A fitted model's guesses for materials that may not exist.

a-Ge5As35Se60 (at.%) was studied in ML-r2SCAN+D3 (remark: a learned potential made the glass), where its formation energy per atom (ΔEf) equals -0.05 eV atom⁻¹.
Within ML-DFT-r2SCAN, amorphous Si87Y13 oxide (remark: a learned potential made the glass) is found to have a formation energy per atom (ΔEf) of -3.01 eV atom⁻¹.
a-(La2O3)0.59(Ta2O5)0.41 was studied in ML-DFT-r2SCAN (remark: a learned potential made the glass), where its formation energy per atom (ΔEf) equals -3.32 eV atom⁻¹.
amorphous Ge23As26Se51 was studied in ML-r2SCAN+D3 (remark: a learned potential made the glass), where its formation energy per atom (ΔEf) equals -0.08 eV atom⁻¹.
amorphous Mg36Al34La22Si8 oxide was studied in ML-DFT-r2SCAN (remark: a learned potential made the glass), where its formation energy per atom (ΔEf) equals -3.17 eV atom⁻¹.
Within ML-r2SCAN+D3, a-Si18Te82 (at.%) (remark: a learned potential made the glass) is found to have a formation energy per atom (ΔEf) of 0.07 eV atom⁻¹.
Within ML-r2SCAN+D3, amorphous Sb16Ga7Ge8S69 (remark: a learned potential made the glass) is found to have a formation energy per atom (ΔEf) of -0.23 eV atom⁻¹.
Within ML-r2SCAN+D3, amorphous Ge8As3Te82Se7 (remark: a learned potential made the glass) is found to have a formation energy per atom (ΔEf) of 0.09 eV atom⁻¹.
Within ML-r2SCAN+D3, a-Ga16Te67Se17 (at.%) (remark: a learned potential made the glass) is found to have a formation energy per atom (ΔEf) of -0.10 eV atom⁻¹.
amorphous Si58Al42 oxynitride with 40% N was studied in ML-DFT-r2SCAN (remark: a learned potential made the glass), where its formation energy per atom (ΔEf) equals -2.17 eV atom⁻¹.
Within ML-DFT-r2SCAN, amorphous S92Al8 oxynitride with 31% N (remark: a learned potential made the glass) is found to have a formation energy per atom (ΔEf) of -1.59 eV atom⁻¹.
Within ML-DFT-r2SCAN, a-Si0.93Sr0.07O1.38N0.367 (remark: a learned potential made the glass) is found to have a formation energy per atom (ΔEf) of -2.48 eV atom⁻¹.